In place of calculations or measurements, all entries below give a machine-learned model's estimate of what the named method would yield. Some random noise has been added.

When a vacant site bordered by one B and two Bi in substitutional positions in diamond cubic Si (Fd-3m) is treated with ML-predicted HSE06, the full dissociation energy (cost of separating the cluster into a vacancy and individual dopants, all neutral) is 5.09 eV.
The ML-predicted HSE06 result for the neutral-interstitial binding energy of a monovacancy with one P substituted in its first shell in diamond cubic Si (Fd3̄m) with the Ni interstitial attached is about 3.9 eV.
The entry for a layer of Pt (001) on a substrate of Hf-ended orthorhombic perovskite-structured SrHfO$_3$ (010) with 10.5 atoms of Cl per square nanometre sandwiched between them (remark: this method failed a lab check: a work of adhesion's change between two substrates) records the ML-predicted r2SCAN+rVV10 work of separation as 1.0 J/m^2.
The ML-predicted HSE06 data give the binding energy (positive if they attract) (between neutral defects) for the ruthenium-tungsten pair (Ru_Ge–W_Ge) in zincblende SiGe (modeled as an ordered alloy) as 0.4 eV.
System: interstitial Cr at the Si (111) face beneath a layer of Nb$_6$C$_5$ (relaxed from COD 1536531) (remark: an idealized interface); functional: ML-predicted r2SCAN; interfacial dopant segregation energy: -1.90 eV.
At the ML-predicted HSE06 level, the interstitial-to-cluster binding energy for a vacancy decorated with one Sn on adjacent substitutional sites in diamond-cubic Ge (Fd3̄m, #227) with the Zn interstitial attached (remark: all defects neutral) is about 4.15 eV.
System: the Nb (110)-on-anti-CdI2-structured Ta$_2$C (0001) interface carrying 6.6 atoms of Cr per square nanometre (remark: this method has passed no lab check, and failed one on pairs that react); functional: ML-predicted r2SCAN+rVV10; relaxed separation work: about 4.4 J/m^2.
If ML-predicted HSE06 is used for the ruthenium-tantalum pair (Ru_Si–Ta_i) in zinc-blende SiGe (chemically ordered alloy), the resulting complex binding energy (> 0 is attractive) for neutral defects is 1.8 eV.
We consider the Re (0001)/tugarinovite-structured MoO$_2$ ($\bar{1}$01) interface with C at an areal density of 6.2 nm^-2 (remark: this method has passed no lab check, and failed one on pairs that react), for which the ML-predicted r2SCAN+rVV10 impurity-modified work of separation is 1.99 J/m^2.
